cubic CoAl2O4(111)/tetragonal Ba3In2O6(001)
functional: ML-r²SCAN+rVV10 with HSE06 band edges
barrier height for holes going from CoAl2O4 to Ba3In2O6: 0.12 eV

CaTl4Te3(001) surface in I4/mcm
functional: ML-r²SCAN+rVV10
ionisation energy: 4.43 eV

Au5Pt3Pd9Sn in P1
functional: ML-DFT (r2SCAN)
estimated bandgap: 0.00 eV

Bi(0001)/1L h-BN junction
functional: ML-r²SCAN+rVV10 with HSE06 band edges
remark: this method failed a lab check
electron injection barrier: 2.83 eV

melt-quenched amorphous K2O-doped SiO2 (3.6 mol% K2O)
functional: ML-r²SCAN+rVV10
remark: a learned potential made the glass
gravimetric density: 2.23 g cm⁻³

Ta2SnZnO8(10-1) surface in P2
functional: an ML model of the study of adsorption in HSE06+D4 (starting from r²SCAN's structures)
E_ads of CO (HSE06+D4): -0.85 eV

GaN(10-10)–VSn2 interface
functional: ML-r²SCAN with HSE06 band edges
remark: this method failed a lab check
electron injection barrier: 0.85 eV

copper in gold at 650 K
functional: ML-DFT (r2SCAN)
Gibbs free energy of grain boundary segregation: -0.15 eV